Machine-learning estimates, not calculations

{"compound": "Pm-3n V3Si(110) with a Fd-3m LaRh2(110) overlayer", "method": "estimated r²SCAN+rVV10", "interface separation energy [J/m2]": 4.78}
{"compound": "P2_1/m ZrS3(001) with an Imm2 Cu2GeTe3(010) overlayer", "method": "estimated r²SCAN+rVV10", "remark": "this method failed a lab check: work of separation", "interface separation energy [J/m2]": 0.23}
{"compound": "P-6m2 NbN(10-11) on Pnma CoB(110)", "method": "estimated r²SCAN+rVV10", "interface separation energy [J/m2]": 4.43}
{"compound": "R-3m CuInO2(11-20) with a F-43m InP(100) overlayer", "method": "estimated r²SCAN+rVV10", "interface separation energy [J/m2]": 1.24}
{"compound": "F-43m AlSb(110) with a Fm-3m Rh(110) overlayer", "method": "estimated r²SCAN+rVV10", "remark": "this method failed a lab check: work of separation", "interface separation energy [J/m2]": 3.09}
{"compound": "Pm-3m MgPd(110) with an Im-3m W(110) overlayer", "method": "estimated r²SCAN+rVV10", "interface separation energy [J/m2]": 4.02}
{"compound": "R-3m SrUO4(01-12) on P4/nmm SmSF(001)", "method": "estimated r²SCAN+rVV10", "interface separation energy [J/m2]": 0.56}
{"compound": "R-3m CdCN2(11-20) with an Im-3m Fe(110) overlayer", "method": "estimated r²SCAN+rVV10", "remark": "this method failed a lab check: work of separation", "interface separation energy [J/m2]": 1.65}
{"compound": "Pbca PdSe2(001) with a F-43m BeTe(110) overlayer", "method": "estimated r²SCAN+rVV10", "interface separation energy [J/m2]": 0.27}
{"compound": "P-4m2 Ga2AsP(112) [zincblende (110)] with a P2_1/m ZrSe3(001) overlayer", "method": "estimated r²SCAN+rVV10", "interface separation energy [J/m2]": 0.36}
{"compound": "P4/nmm AgLaOS(102) with a Fm-3m HoTe(100) overlayer", "method": "estimated r²SCAN+rVV10", "remark": "this method failed a lab check: work of separation", "interface separation energy [J/m2]": 0.99}
{"compound": "P6/mmm FeSn(0001) on Fm-3m MgSe(100)", "method": "estimated r²SCAN+rVV10", "remark": "this method failed a lab check: work of separation", "interface separation energy [J/m2]": 0.95}
{"compound": "F-43m BeTe(110) with a P4/mmm NbIr(101) overlayer", "method": "estimated r²SCAN+rVV10", "remark": "this method failed a lab check: work of separation", "interface separation energy [J/m2]": 1.89}
{"compound": "P31c Si3N4(10-10) with a Pm-3m NdHg(100) overlayer", "method": "estimated r²SCAN+rVV10", "remark": "this method failed a lab check: work of separation", "interface separation energy [J/m2]": 3.21}
{"compound": "P4/mbm Mo3B2(100) with an I4_1/amd YSi2(103) overlayer", "method": "estimated r²SCAN+rVV10", "interface separation energy [J/m2]": 3.62}
{"compound": "Fm-3m InTe(100) on Ima2 Ba2In2O5(100)", "method": "estimated r²SCAN+rVV10", "remark": "this method failed a lab check: work of separation", "interface separation energy [J/m2]": 2}
{"compound": "Pnma CaSnO3(010) on P4/nmm BiOCl(001)", "method": "estimated r²SCAN+rVV10", "interface separation energy [J/m2]": 0.62}
{"compound": "V-terminated VB2(0001) with an Y(0001) overlayer", "method": "estimated r²SCAN+rVV10", "remark": "this method has passed no lab check, and failed one on pairs that react", "work of interfacial separation per unit area [J/m2]": 3.28}
{"compound": "Fm-3m NaCl(100) with a Cmcm AgCuS(110) overlayer", "method": "estimated r²SCAN+rVV10", "interface separation energy [J/m2]": 0.45}
{"compound": "P4/nmm BaHCl(001) with a Fm-3m Ni(111) overlayer", "method": "estimated r²SCAN+rVV10", "remark": "this method failed a lab check: work of separation", "interface separation energy [J/m2]": 0.57}
{"compound": "RuSi(110) with a Sc(0001) overlayer", "method": "estimated r²SCAN+rVV10", "remark": "this method has passed no lab check, and failed one on pairs that react", "work of interfacial separation per unit area [J/m2]": 3.64}
{"compound": "Pnnm OsP2(010) with a Pm-3m RuAl(100) overlayer", "method": "estimated r²SCAN+rVV10", "remark": "this method failed a lab check: work of separation", "interface separation energy [J/m2]": 4.72}
{"compound": "Pmn2_1 TaIrTe4(001) with an I-4 Zr3Te(101) overlayer", "method": "estimated r²SCAN+rVV10", "interface separation energy [J/m2]": 1.24}
{"compound": "P6_3/mmc CaIn2P2(10-10) with a P6_3/mcm Hf5Al3N(10-10) overlayer", "method": "estimated r²SCAN+rVV10", "remark": "this method failed a lab check: work of separation", "interface separation energy [J/m2]": 1.19}
{"compound": "P6/mmm MgB2(10-10) with a P6_3/mmc Ti2AlN(10-10) overlayer", "method": "estimated r²SCAN+rVV10", "interface separation energy [J/m2]": 3.38}
{"compound": "Pnma SrCO3(001) with a P2_13 CoSi(111) overlayer", "method": "estimated r²SCAN+rVV10", "remark": "this method failed a lab check: work of separation", "interface separation energy [J/m2]": 0.66}
{"compound": "Fm-3m LaBi(100) on Pm-3m NdZn(110)", "method": "estimated r²SCAN+rVV10", "interface separation energy [J/m2]": 1.36}
{"compound": "P6_3/mmc Cd(10-11) with a Fd-3m MgCu2(100) overlayer", "method": "estimated r²SCAN+rVV10", "interface separation energy [J/m2]": 2.21}
{"compound": "P6_3/mmc Co(10-10) with a Pnma Pt3Ge2(001) overlayer", "method": "estimated r²SCAN+rVV10", "interface separation energy [J/m2]": 2.78}
{"compound": "R-3m Ba3As2O8(0001) with a P6_3/mmc MoSe2(0001) overlayer", "method": "estimated r²SCAN+rVV10", "interface separation energy [J/m2]": 0.3}
{"compound": "Fm-3m TbAs(100) with a P4/mmm BaNb7O9(001) overlayer", "method": "estimated r²SCAN+rVV10", "interface separation energy [J/m2]": 1.7}
{"compound": "P6_3/mmc Tc(0001) with a P4_132 Nb3Al2C(110) overlayer", "method": "estimated r²SCAN+rVV10", "interface separation energy [J/m2]": 4.35}